| crystal | symmetry | theory | rigidity modulus [GPa] |
|---|---|---|---|
| BiSrO₄ | No. 3 | ML-r2SCAN | 30.3 |